Machine-learning estimates (not first-principles results).

Formula  Symmetry  System  Method  Remark  Result
Ca2Cu2Sn3  C2/m  -  ML-r2SCAN meta-GGA  -  plasma energy 4.56 eV
ZnHf2Ru3  Pnma  (010) surface  an ML model of the study of adsorption in HSE06 (starting from r2SCAN's structures)  -  DFT-HSE06 adsorption energy of atomic hydrogen -1.08 eV
amorphous Al0.91Zr0.09O1.162N0.255  -  -  ML-r2SCAN+rVV10  a learned potential made the glass  Young's modulus (Y) 170 GPa
KRbLi2Te2Cl12  P312  -  ML-r2SCAN+rVV10  -  effective mass (holes) 9.4 m₀